Approximate values: calculated results with some random noise added.

We consider B on Si's site next to N on O's site in HfSiO4 (I41/amd), for which the approximate HSE06 hybrid DFT (-1/-2) double acceptor level above the valence band is 3.58 eV.
The approximate PBE0 (+3/+2) triple donor level above the valence band for the (N(O) + Ga(Al)) complex in sapphire (Al2O3) is about 0.92 eV.
In the approximate HSE06 hybrid DFT description of the (v(Hf) + W(Hf)) complex in m-HfO2 (remark: W_Hf–v_Hf(-4) may not be converged; W_Hf–v_Hf can rearrange into a lower defect), the (-3/-4) transition level above the valence band is about 4.7 eV.
[approximate HSE06 hybrid DFT] The (+1/0) donor level above the valence band for the (Sb(Si) + S(Si)) complex in diamond cubic Si is about 0.64 eV.
